Estimates, from a fitted model

# ML-estimated formation energy [eV per atom]; ML-estimated Debye temperature θ_D [K]; ML-estimated mean atomic volume [Å³]; ML-estimated Young's modulus [GPa]
HO3 = -0.03, 270, 11.0, 18.0
Pb3WO6 = -1.6, 183, 16.7, 51
Bi0.9O0.1 = -0.14, 115, 31, 40.3
NaC0.95Pd0.05NO = -1.0, 292, 14.2, 25.8
NH4Fe(SO4)2 = -1.2, 386, 10.4, 45.5
BiSe4 = -0.16, 155, 27, 34.9
MgGa2Cu = -0.19, 330, 16.2, 100
HgClI = -0.53, 100, 34, 16.2